CuIn2B4O10 (space group P21/c, no. 14) by ML-DFT (r2SCAN) => hole mass 14.1 m_e
Ti3Ga/β-Ga2O3(001) interface by ML-DFT (r2SCAN) => interface energy -2.47 J/m²